A fitted model's guesses for possibly hypothetical materials (not first-principles results)

compound & space group & system & theory & remark & result \\
\hline
interface of InxAl1−xSb (x = 0.8125) with InSb, coherently strained to (110)-oriented InAs0.1875Sb0.8125 & - & - & ML-HSE06 + SOC & this method failed a lab check & electron barrier from the first layer into the second -0.15 eV \\
In(101)/1L-α-In2Se3 (octahedral In down) & - & - & ML-r2SCAN+rVV10 & - & unrelaxed work of separation 0.54 J/m² \\
Sc5Bi4Te & I4/m & - & ML-r2SCAN+rVV10 & without LO-TO splitting & highest zone-center phonon frequency 220 cm⁻¹ \\
Sr2MgAlN3(100) slab & #15 & from the bulk band edges & ML-HSE06 & - & ionization potential 2.44 eV \\
monolayer phosphorene on Zn(10-10) & - & - & ML-r2SCAN+rVV10 with HSE06 band edges & this method failed a lab check & electron barrier 0.39 eV \\
melt-quenched amorphous silicon-arsenic-selenium (14 at.% Si, 9 at.% As and 77 at.% Se) & - & - & ML-r2SCAN+D3 & a learned potential made the glass & formation energy -0.14 eV/atom \\
MnCl2·4H2O & #14 & - & ML-r2SCAN+U+rVV10 & - & mean electron effective mass 0.46 electron masses \\
melt-quenched amorphous Y25.2B14.8O60 & - & - & ML-r2SCAN & a learned potential made the glass & static dielectric constant 13.6 \\
interface of BaSnxTi1−xO3 (x = 0.5) with BiScO3, coherently strained to (001)-oriented NdScO3 & - & - & an ML model of a dielectric-dependent hybrid + SOC & this method failed a lab check & electron barrier from the first layer into the second -0.30 eV \\
AgIn2AsS2 & #119 & selenium substituting for sulfur & ML-r2SCAN+rVV10 with HSE06 band edges & further charges may be stable & transition level above valence band (0/-1) 1.30 eV \\
KNb3S6(0001) slab & #189 & - & ML-r2SCAN & - & surface energy 0.24 J/m² \\
interface of BaxPb1−xTiO3 (x = 0.5) with KNbO3, coherently strained to (001)-oriented Sr0.5Ca0.5HfO3 & - & - & an ML model of a dielectric-dependent hybrid + SOC & this method failed a lab check & hole barrier from the first layer into the second 0.54 eV \\
Hf8BC3N4(01-12) slab & #166 & - & an ML model of the study of adsorption in HSE06+D4 (starting from r2SCAN's structures) & - & adsorption energy of N by HSE06+D4 -1.02 eV \\
calcium selenate(001) slab & #11 & from the bulk band edges & ML-r2SCAN & - & ionization potential 8.27 eV \\
CaZnOS & P63mc & P on S's site & an ML model of the study of a defect (r2SCAN, against HSE06's band edges, with one trapped carrier's self-interaction removed) & further charges may be stable & defect's formation energy in mid-gap, under the growth that favours it 1.07 eV \\
stannite Ag2CdSnS4 & - & - & ML-r2SCAN & - & electronic permittivity 6.94 \\
Zn3InGaAg3Au16 & #123 & - & ML-r2SCAN & - & predicted band gap 0.00 eV \\
Ag(100)/1L-SnS2 & - & - & ML-r2SCAN+rVV10 with HSE06 band edges & this method failed a lab check & electron barrier 0.15 eV \\
Ca6PtHg3 & #11 & - & ML-r2SCAN & - & formation energy -0.57 eV per atom \\
VAu3 & I4/mmm & (111) surface & ML-r2SCAN & - & work function 4.66 eV \\
C5H11YO5S & #2 & - & ML-r2SCAN+rVV10 & - & hole mass 6.6 m_e \\
amorphous Al71C19Si10 oxynitride with 44% N & - & - & ML-r2SCAN with HSE06's shift & a learned potential made the glass; this method failed a lab check & predicted Tauc gap 4.55 eV \\
monoclinic MoO2(10-1) on a CaMg2Bi2(0001) substrate & - & - & ML-r2SCAN+rVV10 with HSE06 band edges & this method failed a lab check & electron barrier 1.23 eV \\
Cs12Zn5GeSe12(1-11) slab & #1 & - & ML-r2SCAN+rVV10 & - & surface energy 0.28 J/m² \\